Estimates from a network trained on simulations for materials that may not exist:

At the ML-r2SCAN level, Zr2PtSb in #11 shows an estimated bandgap of 0.00 eV.
According to ML-r2SCAN+rVV10, Ge4HI8Br3 in #12 has a formation energy per atom of -0.30 eV per atom.